Estimated by a model fitted to DFT

crystal & method & remark & work of separation [J/m²] \\
\hline
Sr(111)/Mg-ended cubic perovskite-structured KMgF$_3$(001) interface & surrogate r2SCAN+rVV10 & this method failed a lab check: a work of adhesion's change between two substrates & 0.41 \\
film of rhombohedral MoB$_2$(10-11) on orthorhombic NiB(010) & surrogate r2SCAN+rVV10 & - & 4.01 \\
film of cubic LaH$_2$(111) on cubic BeS(110) & surrogate r2SCAN+rVV10 & this method failed a lab check: work of separation & 1.05 \\
film of orthorhombic CaH$_2$(001) on rhombohedral RbTmO$_2$(0001) & surrogate r2SCAN+rVV10 & - & 0.3 \\
film of tetragonal AgGaSe$_2$(103) on orthorhombic RuAs$_2$(010) & surrogate r2SCAN+rVV10 & - & 0.95 \\
film of rhombohedral SbI$_3$(0001) on tetragonal PbTiO$_3$(100) & surrogate r2SCAN+rVV10 & - & 0.4 \\
film of hexagonal Mg(10-10) on cubic LaBi(100) & surrogate r2SCAN+rVV10 & - & 0.95 \\
film of cubic TaN(100) on cubic VIr$_3$(100) & surrogate r2SCAN+rVV10 & - & 4.53 \\
film of tetragonal YSi$_2$(101) on hexagonal Li$_3$As(0001) & surrogate r2SCAN+rVV10 & this method failed a lab check: work of separation & 1.08 \\
film of cubic YbPd(110) on trigonal Ba$_3$MgNb$_2$O$_9$(11-20) & surrogate r2SCAN+rVV10 & this method failed a lab check: work of separation & 1.43 \\
film of orthorhombic NiGe(001) on orthorhombic YSi(111) & surrogate r2SCAN+rVV10 & - & 2.21 \\
film of orthorhombic CdP$_2$(100) on rhombohedral RbSmO$_2$(10-14) & surrogate r2SCAN+rVV10 & - & 0.68 \\
film of cubic PrPt$_2$(111) on hexagonal NbGe$_2$(0001) & surrogate r2SCAN+rVV10 & - & 3.09 \\
Zr(0001)/orthorhombic perovskite-structured NaTaO$_3$(001) interface & surrogate r2SCAN+rVV10 & this method failed a lab check: a work of adhesion's change between two substrates & 2.3 \\
film of hexagonal Ru(10-10) on hexagonal BaAg$_5$(11-21) & surrogate r2SCAN+rVV10 & - & 2.72 \\
film of hexagonal Lu(0001) on monoclinic Co$_2$Al$_9$(101) & surrogate r2SCAN+rVV10 & - & 3.36 \\
Fm-3m TiN(100) on P63/mmc GaS(0001) & surrogate r2SCAN+rVV10 & this method failed a lab check: work of separation & 0.7 \\
film of tetragonal Cr$_5$B$_3$(112) on tetragonal Ta$_2$Si(101) & surrogate r2SCAN+rVV10 & - & 5.02 \\
film of rhombohedral Ge$_4$As$_2$Te$_7$(0001) on rhombohedral SbI$_3$(0001) & surrogate r2SCAN+rVV10 & - & 0.27 \\
film of tetragonal In(101) on cubic Co$_2$MnGe(110) & surrogate r2SCAN+rVV10 & - & 2.15 \\
Pnma NiSi(001) on P2/c ZnWO4(010) & surrogate r2SCAN+rVV10 & this method failed a lab check: work of separation & 1.19 \\
film of orthorhombic Ga(001) on orthorhombic VB(001) & surrogate r2SCAN+rVV10 & - & 3.33 \\
Fm-3m CaF2(110) on Pm-3m BaSnO3(100) & surrogate r2SCAN+rVV10 & - & 0.89 \\
R-3m RbErO2(10-14) on R-3m YOF(0001) & surrogate r2SCAN+rVV10 & - & 0.59 \\